ML estimates for real and hypothetical materials:

Within ML-DFT-r2SCAN, a neutral V_O center in Na₂Mg₂B₁₂O₂₁ in C2/c (μ_O at the O-rich limit) is found to have a formation enthalpy of 5.91 eV.
A neutral V_Si center in MgCoSi in P-3m1 (μ_Si at the Si-rich limit) was studied in ML-r2SCAN+rVV10, where its formation enthalpy equals 2.57 eV.
Within ML-DFT-r2SCAN, a neutral Mn vacancy in NbMnCo2 in Pca21 (Mn-rich) is found to have a formation enthalpy of 1.88 eV.
Within ML-DFT-r2SCAN, a neutral V_Au center in Sr₂PtAu in Amm2 (μ_Au at the Au-rich limit) is found to have a formation enthalpy of 1.53 eV.